Surrogate-model predictions for known or invented materials (not calculations)

LaLiPd6O8 (P63/mmc) by ML-r²SCAN => λ_dip (reflectance) 535 nm
O₆VYZr (P4₂nm) by ML-r2SCAN shifted to the HSE06 gap => refractive index along the c axis at 589 nm 2.54
La4N2Se3 (C2/c), At on Se's site, in the growth that favours it most by ML-r2SCAN+rVV10 with HSE06 band edges (remark: further charges may be stable) => formation energy (charge +1, Fermi level at VBM) -1.68 eV
Al₅Cu₂Ni₅Ti₄Zr₄ (P4/mmm) by ML-r²SCAN => maximum ρλ over the transport axes 72 ×10⁻¹⁶ Ω m²
FeIrSc₃Sn₃ (P6₃/mmc) by ML-r²SCAN => first (lowest) plasmon energy 15.1 eV
H₄LiLu (Pban) by ML-HSEsol => predicted min. direct gap 3.52 eV
ZnHfN2 (I-42d), neutral N vacancy by ML-r²SCAN => total magnetic moment change ΔM upon vacancy formation 1.023 μB
Mg8NiAu2 (C2/m) by ML-r²SCAN => product of bulk resistivity and mean free path (ρ0λ) along the optimal axis 11.4 ×10⁻¹⁶ Ω m²